Machine-learning estimates, not calculations

surrogate HSE06 predicts that a complex of substitutional Ti on the In sublattice and interstitial Co in InGaZnO4 (space group P2/m) (an ordered alloy) has a charge-neutral pair binding energy of -0.26 eV.
ML-HSE06 gives the Ca_Hf-Ca_Hf pair in monoclinic HfO2 (space group P21/c) a binding energy (positive if they attract) (Fermi level at the conduction band's bottom) of -0.78 eV.
estimated HSE06 predicts that the nearest-neighbour configuration of an extra C atom between lattice sites and Zn on the Ge sublattice in germanium (remark: shallow levels aren't counted) has a thermodynamic 0/-1 level above the valence band of 0.29 eV.
ML-estimated HSE06 predicts that a complex of a copper interstitial and a sodium interstitial in zinc-blende CdTe (space group F-43m) has a defect-pair binding energy for Cu_i(+1) + Na_i(+1) + 2 e⁻ → Cu_i–Na_i(0) of -0.11 eV.
ML-HSE06 gives the In_Ga-N_i pair in β-Ga2O3 (remark: shallow levels aren't counted) a thermodynamic +1/0 level above the valence band of 2.31 eV.
ML-estimated HSE06 predicts that F occupying one C site paired with In on the C sublattice at nearest-neighbour distance in 4H-SiC has an energy released by the reaction F_C(0) + In_C(-1) → F_C–In_C(-1) of 1.79 eV.
estimated HSE06 predicts that Ge on Zr's site next to Ti on Hf's site in HfZrO4 (space group Pc) (an ordered alloy) (remark: shallow levels aren't counted) has a position of the +2/+1 level above the VBM of 0.41 eV.
surrogate HSE06 predicts that Ga substituting for Si immediately neighbouring Ag substituting for Si in β-Si3N4 (space group P63/m) has an energy released by the reaction Ag_Si(0) + Ga_Si(0) → Ag_Si–Ga_Si(0) of 0.48 eV.